1. non-crystalline Hf₀.₂₉Si₀.₂As₀.₁₄Se₀.₃₇: ML-r²SCAN (remark: a learned potential made the glass) ε(0) 16.3
2. non-crystalline Hf₀.₄₇Zr₀.₂₂La₀.₁₉Nb₀.₁₂O₁.₉₆₅: ML-r²SCAN (remark: a learned potential made the glass) ε(0) 21.9